# Neural-network predictions (not first-principles results)

| Compound | Symmetry | Method | Remark | Result |
|---|---|---|---|---|
| P34S18Se34Si14 glass | - | ML-r²SCAN+rVV10 | a learned potential made the glass | Young modulus 15.0 GPa |
| LiCd3MnTeO6 | C2, no. 5 | ML-r²SCAN+U | - | bulk elastic modulus 108 GPa |
| C15H20N4 | P2, no. 3 | ML-HSE06 hybrid DFT | - | estimated energy band gap 3.94 eV |
| Zn0.3125Cd0.5Mg0.1875Se/In0.75Ga0.25As0.3125P0.6875, pseudomorphic on InP(001) | - | ML-HSE06 + SOC | this method failed a lab check | valence band lineup (Zn0.3125Cd0.5Mg0.1875Se measured from In0.75Ga0.25As0.3125P0.6875) -0.71 eV |